formula  space group  theory  result
Imma Zn2SnO4 (100) [spinel (110)]/Fd-3m Si (110) heterointerface, fit 3  -  ML-r2SCAN+rVV10 with HSE06 band edges  valence band lineup (film measured from the substrate) -2.24 eV
InPt2Al  Fm-3m  ML-DFT (r2SCAN)  room-temperature resistivity 12.1 μΩ-cm